a Sc₃Si₅/O-terminated diamond(111) Schottky junction was studied in ML-r2SCAN with HSE06 band edges (remark: this method failed a lab check), where its Schottky barrier height for electrons equals 3.38 eV.
TiSr₉O₁₁ in #156 was studied in ML-HSE, where its ε_inf equals 3.27.
the GaAsSb (Sb fraction 0.3125)/InP heterojunction, pseudomorphic on GaAs(001) was studied in ML-HSE06+SOC (remark: this method failed a lab check), where its VBM of the first layer relative to the second layer equals 0.76 eV.
cubic ZrO₂(110) on ThP(100) was studied in ML-r2SCAN+rVV10 (remark: this method failed a lab check), where its interface separation energy equals 1.54 J/m^2.